# Output of a DFT surrogate for known or invented materials (not calculations)

ML-r2SCAN+rVV10 predicts that VMoSe4 in #187 has a hole mass of 1.35 m_e.
ML-r2SCAN+rVV10 with HSE06 band edges predicts that Ag(110)/InGaN2(110) [wurtzite (10-10)], lattice match 4 (remark: this method failed a lab check) has an electron barrier of 0.14 eV.
ML-r2SCAN+rVV10 with HSE06 band edges predicts that a TiN(110) contact to ML SnSe2 (remark: this method failed a lab check) has an electron barrier of 0.12 eV.
ML-r2SCAN meta-GGA gives NiVSe4 in #62 a predicted band gap of 0.00 eV.
ML-r2SCAN+rVV10 gives Hg2Tl6SeS2 in #12 (remark: without LO-TO splitting) a highest zone-center phonon of 209 cm⁻¹.
ML-r2SCAN meta-GGA gives CdBeS2(116) in #122 (from the bulk band edges) an ionization energy of 6.45 eV.
ML-r2SCAN meta-GGA gives Fe5Ta3O12 in #161 a formation energy of -2.20 eV per atom.
ML-r2SCAN+rVV10 with HSE06 band edges gives P63/mmc PtSb(10-10) on P63/mmc BaAgSb(10-10) (remark: this method failed a lab check) an electron barrier of 0.64 eV.
ML-r2SCAN+rVV10 with HSE06 band edges gives monolayer antimonene on Bi(0001) (remark: this method failed a lab check) an electron barrier of 0.56 eV.
ML-r2SCAN+rVV10 gives Ba3Ca2As4 in I4/mmm a bulk modulus of 39.5 GPa.
ML-r2SCAN+rVV10 predicts that In4TeIr4N3 in #156 has a predicted band gap of 0.00 eV.
ML-r2SCAN meta-GGA predicts that Nb at infinite dilution in Ge in #141 has a heat of solution from its element of 1.06 eV.
ML-r2SCAN meta-GGA predicts that paired Co-on-Sn and Sn-on-Co antisites in Co2Sn in #189 (charge: 0) has an energy to exchange two nearby atoms of 1.05 eV.
an ML model of the study of a defect (r2SCAN, against HSE06's band edges, with one trapped carrier's self-interaction removed) gives In on Ge's site in GeO2 in P6222 (remark: further charges may be stable) a defect's formation energy in mid-gap, under the growth that favours it of 2.57 eV.
ML-r2SCAN+rVV10 predicts that SrScInRhS5 in P-1 has a mean linear thermal expansion at 300 K of 11.8 ppm/K.
ML-r2SCAN meta-GGA gives CoGa3 in contact with AlGaAs2(001) an interface energy of 0.90 J/m².
ML-r2SCAN meta-GGA gives Ta2TiWC4 in #115 a predicted band gap of 0.00 eV.
ML-r2SCAN meta-GGA gives Al2Fe14CoNi3 in C2/m a plasma frequency of 4.98 eV.
ML-r2SCAN+U gives LiTi3O2 in #44 a bulk modulus of 138 GPa.
ML-r2SCAN meta-GGA predicts that V5Ga3Ge5S2N5 in #139 has a formation energy of -0.62 eV per atom.
ML-r2SCAN meta-GGA gives V3B2 on AlGaSb2(110) an interface energy of 1.52 J/m².
ML-r2SCAN+rVV10 predicts that a film of ZnTe(111)B on MgTiO3(0001), lattice match 2 (remark: this method failed a lab check) has a work of separation of 0.95 J/m².
ML-r2SCAN meta-GGA gives the (02-21) surface of Ca2BiHfO6 in R3 (from the bulk band edges) an ionization energy of 4.72 eV.
ML-HSE06 hybrid DFT predicts that C substituting for As in Hf2Ge3BiAsIr2Os2 in #1 (remark: further charges may be stable) has a transition level above valence band (+1/0) of 0.22 eV.